Estimates, from a fitted model

For each compound: ML-estimated energy gap [eV]; ML-estimated formation enthalpy [eV/atom]; ML-estimated thermal conductivity [W/(m K)]
K0.2Rb0.8Br = 6.8 -2.02 1.7
MgP2 = 2.1 -0.53 7.2
AsOsO = 1.5 -0.70 14
SiN = 3.8 -1.19 100
Cu3AsO3 = 2.3 -0.87 1.1
LuSbAu0.4Rh0.6 = 0.30 -1.00 1.9
TlAlS2 = 2.7 -1.02 1.1
Ge0.5Pb0.9Se0.5S0.1 = 0.66 -0.28 1.3